This document contains no calculations or measurements, only machine-learned estimates of what each named method would give. Some random noise has been added.

The ML-predicted r2SCAN result for the interfacial work of separation of Ag(111) on N-ended ε-Fe2N-type Ta2N(11-21) with Cl at an areal density of 6.9 nm^-2 trapped beneath the film (remark: not checked against measurements) is 0.3 J/m².
The segregation energy per dopant atom that ML-predicted r2SCAN assigns to Zn on a host lattice site at the interface that Ge(001) forms with HfSi2 (C49) (remark: an idealized interface) is -0.8 eV.
The short answer is that the ML-predicted r2SCAN relaxed interfacial work of separation for Cu(001) on rock salt-type TiN(001) with an amount of B equivalent to 0.15 ML between them (remark: not checked against measurements) is 1.8 J/m².
Evaluating the binding energy (drop in energy from two distant neutral defects to one neutral pair) for a pair of adjacent defects in Si comprising the Ag-on-Si substitution and interstitial Al with ML-predicted HSE06 gives about 2.5 eV.
Here the binding energy (drop in energy from two distant neutral defects to one neutral pair) for the 1NN complex of an extra Ag atom between lattice sites with Ca occupying one Si site in Si (Fd-3m) is given by ML-predicted HSE06 as 2.8 eV.
The ML-predicted HSE06 result for the interstitial-to-cluster binding energy of a cluster of two S substituted next to a vacancy in germanium after capturing interstitial Ti (remark: all defects neutral) is 3.1 eV.
Within the ML-predicted HSE06 approximation, the association energy (energy released on pairing, with all species neutral) for the product of one Na atom in an interstitial position falling into a single Cd vacancy in zinc-blende CdTe takes the value 2.6 eV.
Density functional theory with ML-predicted HSE06 puts the defect-pair binding energy for the Co_i defect as a nearest neighbour of the Mn_i defect in BAs (remark: all defects neutral) at 1.2 eV.
In ML-predicted r2SCAN+rVV10, the relaxed separation work associated with an overlayer of Pd(111) on ZrO2(111) (baddeleyite structure) with 5.1 atoms of N per square nanometre at the buried interface (remark: this method failed a lab check: a work of adhesion's change between two substrates) is about 0.8 J/m2.
For the work of separation (relaxed, with the impurity staying on whichever surface gives the lower energy) for the interface between Sb(0001) and wurtzite-type ZnO(10-10) containing 1.1e15 Cr atoms per square centimetre (remark: this method failed a lab check: a work of adhesion's change between two substrates), the ML-predicted r2SCAN+rVV10 value is about 1.56 J/m2.
This section concerns a single Ni interstitial in the first coordination shell of substitutional N in Si, whose pair binding energy (energy of the isolated neutral defects minus that of the neutral pair) in ML-predicted HSE06 is 1.5 eV.
For the impurity-modified work of separation for the Ta(110)/N-ended ε-Fe2N-type Ta2N(-12-11) boundary decorated with a sheet density of 2.9e14 S atoms per cm² (remark: not checked against measurements), the ML-predicted r2SCAN value is about 2.8 J/m2.
Next is a defect pair in bulk 2H-WSe2 with Ba on the W sublattice next to the Pt interstitial, where ML-predicted HSE06 puts the neutral-pair binding energy at 1.9 eV.
If you need the full dissociation energy (cost of separating the cluster into a vacancy and individual dopants, all neutral) for a single Mg2Se2V defect in germanium, ML-predicted HSE06 gives 6.5 eV.
Question: For one Al atom in an interstitial position in the first coordination shell of one H atom in place of a host O atom in anatase TiO2, what is the neutral complex binding energy in ML-predicted HSE06? Answer: 1.5 eV.
The value we adopt for the ML-predicted r2SCAN work of separation (relaxed separated slabs minus the joined interface, per unit area, with the impurity on its preferred side) of the interface between Mo(110) and Mo-ended SrMoO3(001) (cubic perovskite structure) containing 3.2e14 C atoms per square centimetre (remark: not checked against measurements) is 1.8 J/m2.
ML-predicted r2SCAN segregation energy (energy change on moving the dopant from inside the semiconductor to its most stable interface site) for one B atom in an interstitial position placed at the VIr-on-Si(111) interface (remark: an idealized interface): -2.1 eV.
Using ML-predicted HSE06, we find that the total binding energy (energy released on assembling the neutral cluster from isolated neutral defects) for a vacancy whose nearest neighbours include one S and one C in Si is 3.5 eV.
